# Approximate values from a learned model for real and hypothetical materials

| compound | space group | method | elastic stiffness C66 [GPa] |
|---|---|---|---|
| triclinic N$_{20}$H$_{14}$F$_{4}$O$_{4}$ | P-1 | ML-r²SCAN+rVV10 | 10.7 |